Estimates, from a fitted model

# ML-estimated phonon thermal conductivity [W m⁻¹ K⁻¹]; ML-estimated formation enthalpy [eV/atom]
Mn2SiSe3.6S0.4: 1.67, -0.75
SiNTe3: 2.20, -0.15
monoclinic CsZn0.08Cd0.92AsSe3 (P21/c, No. 14): 0.457, -0.71
GdAs13: 2.34, -0.22
TaSe1.53Te0.47: 4.59, -0.79
BaEu2As2: 1.43, -1.41
In5Al3Sb8: 6.9, -0.20
hexagonal GdNi4.79B0.21 (P6/mmm, No. 191): 6.7, -0.31